compound & symmetry & system & functional & remark & result \\
\hline
In0.9375Ga0.0625P/Si0.03125Ge0.96875 on InP(001) & - & - & ML-HSE06 with spin–orbit coupling & this method failed a lab check & CBM of Si0.03125Ge0.96875 relative to In0.9375Ga0.0625P -0.19 eV \\
tetragonal V3Lu5As2O20 (101) surface & I-4m2 & - & ML-r²SCAN+D4 & - & surface energy γ 1.06 J/m² \\
Hf2N2S & Immm & F on S's site & ML-r²SCAN with HSE06 band edges & further charges may be stable & transition level ε(0/+) measured from the VBM 2.51 eV \\
trigonal Nb2MgBa3O9 & P-3m1 & Eu(Ba) & ML-r²SCAN with HSE06 band edges & further charges may be stable & transition level ε(0/+) measured from the VBM 2.48 eV \\
orthorhombic SnIrAs & Pmn21 & migration of the Ir interstitial, path: the easiest & ML-r²SCAN on a learned potential's paths & - & barrier height for migration 1.37 eV \\
Bi2Se3 monolayer/Pd (111) & - & - & ML-r²SCAN+rVV10 with HSE06 band edges & this method failed a lab check & ΦBn -0.49 eV \\
hexagonal Nb7GdO19 & P-6c2 & - & ML-r2SCAN & - & orientation-averaged linear expansion coefficient α(300 K) 6.4 ppm/K \\
orthorhombic SnBi3O7 (111) surface & C2221 & - & ML-r2SCAN & - & WF 5.40 eV \\
orthorhombic In3Pb2Cl7 & Cmc21 & - & ML-r2SCAN & without LO-TO splitting & highest optical phonon frequency at Γ 225 1/cm \\
melt-quenched amorphous GeSbSe (atomic ratio Ge:Sb:Se = 10:13:77) & - & - & ML-r²SCAN+rVV10 & a learned potential made the glass & volumetric mass density 4.55 g/cm3 \\
LiBa2InLa3 & P63mc & - & ML-r²SCAN+rVV10 & - & incompressibility 20.7 GPa \\
monoclinic Cu3In4Al3Mg6Te22 & Pc & - & ML-r²SCAN+rVV10 & - & average lattice thermal conductivity κL at 300 K without isotope scattering (Boltzmann transport equation, r2SCAN) 1.38 W m⁻¹ K⁻¹ \\
K (100)/KNdS2 (10-14) junction & - & - & ML-r²SCAN+rVV10 & this method failed a lab check & work of separation 0.31 J/m² \\
tetragonal NiLa2H2 & I4/mmm & - & ML-r2SCAN & - & plasma frequency 3.60 eV \\
rhombohedral Mg2Li2O3 & R-3m & - & ML-HSE06 & - & ε∞ 2.88 \\
trigonal Al4K2GeSiAs2 (02-21) surface & P3m1 & from the bulk band edges & ML-HSE06 & - & ionisation energy 3.75 eV \\
monoclinic Al2Zn4AgNaO8 (001) surface & Pc & - & ML-r2SCAN & - & surface energy γ 0.99 J/m² \\
orthorhombic Rh3TaSc2 (010) surface & Cmmm & - & ML-r2SCAN & - & WF 3.78 eV \\
Y2Mn3Ge4 & P21/c & neutral Ge vacancy, Ge-rich & ML-r2SCAN & - & formation energy E_f 1.98 eV \\
crystalline TiZrC2 on amorphous HfO2, interfacial oxygen 2 nm⁻² & - & - & ML-r2SCAN & a learned potential made the glass; this method failed a lab check & Φm,eff 3.49 eV \\
In0.125Al0.1875Ga0.6875As–AlAs1−xPx (x = 0.5) heterointerface on Ge(110) & - & - & ML-HSE06 with spin–orbit coupling & this method failed a lab check & CBM of AlAs0.5P0.5 relative to In0.125Al0.1875Ga0.6875As -0.11 eV \\
hexagonal AlFe2N (10-10) surface & P63/mmc & - & ML-r2SCAN & - & ΔE_S* (r2SCAN) -1.96 eV \\
orthorhombic RhPt2Ge & Fmmm & - & ML-r2SCAN & - & formation energy from the elements -0.31 eV/atom \\
LaGa2BiO6 & C2/m & - & ML-r²SCAN, quasi-harmonic to first order & - & average linear CTE at 300 K (r2SCAN) 6.8 ppm/K \\